Estimates, from a fitted model

# ML-estimated average atomic volume [Å³]; ML-estimated formation enthalpy [eV/atom]
C2 Li14 O17 Tl4 U4 is 12.64 -2.2
B1 Co1 O5 U1 is 11.69 -2.7
Ge1 H4 O10 U2 is 12.77 -2.2
Co3 Cs2 O21 Pa4 is 16.74 -2.6
Co3 Th1 is 15.36 -0.20
ThB0.1Ru3C0.9 is 14.88 -0.38
Bi2 Cl12 In2 Se2 Th1 is 28.1 -1.4
U2Mo7H20C6O23 is 11.21 -1.3
ThOs2Sn2 is 20.9 -0.33